1. ZrSe2S (P21/m): ML-HSE06 hybrid DFT ion-clamped dielectric constant 8.3